Estimated by a model fitted to DFT

crystal & symmetry & system & theory & remark & result \\
\hline
theta-aluminum(III) oxide & - & P–Ta complex (PO–TaAl) & ML-predicted HSE06 & shallow levels aren't counted & transition level above valence band (+1/0) 4.8 eV \\
wurtzite GaN & P63mc & Be on Ga's site next to interstitial Ga & surrogate HSE06 & - & binding energy (positive if they attract) (Be_Ga(-1) + Ga_i(+3) → Be_Ga–Ga_i(+2)) 4.18 eV \\
ZnTe & F-43m & Au migration by the interstitial mechanism, zinc-blende, charge +1 & estimated r²SCAN & - & migration barrier 0.38 eV \\
zinc-blende cadmium(II) telluride & F4̄3m & diffusion of interstitial Au, q = -1 & ML-estimated r²SCAN & - & migration barrier 0.71 eV \\